Estimated by a model fitted to DFT

According to ML-predicted HSE06, tantalum substituting for hafnium beside a niobium atom occupying a hafnium site in monoclinic HfO2 has a binding energy (positive if they attract) (between neutral defects) of 0.37 eV.

According to ML-estimated HSE06, a complex of substitutional C on the N sublattice and K in place of one Si atom in Si2N2O [Cmc21] has a charge-neutral pair binding energy of 1.78 eV.

According to ML-predicted HSE06, Ca at a site normally held by Al directly beside an extra O atom between lattice sites in wurtzite AlN has a binding energy (positive if they attract) (Ca_Al(+1) + O_i(+1) → Ca_Al–O_i(+2)) of 0.77 eV.

At the surrogate HSE06 level, a nearest-neighbor pair of Ga at a Ce site and a Be atom occupying a Ce site in ceria (CeO2) [Fm-3m] shows a binding energy for all-neutral constituents of 1.02 eV.